Machine-learning estimates, not calculations

rhombohedral KSmS2(10-14)/orthorhombic LaYO3(001) by ML-r2SCAN+rVV10 => W_sep 0.94 J m⁻²